Rough figures, taken from calculations and perturbed at random

We ran approximate hybrid DFT (HSE06) on Al on Si's site next to B on Si's site in α-quartz SiO2 (P3221) (remark: the host may rearrange around Al_Si–B_Si(0)) and found that its pairing energy (neutral pair from neutral constituents, energy cost of separating the pair) is 1.33 eV.